These calculated values have been blurred a little, so none is exact

1. baddeleyite-type HfO2, Lu_Hf-Si_Hf pair: approximate HSE06 (remark: some electrons of Lu_Hf–Si_Hf(-3) may be the host's own; some electrons of Si_Hf(-2) may be the host's own) binding energy of the -3 complex -0.1 eV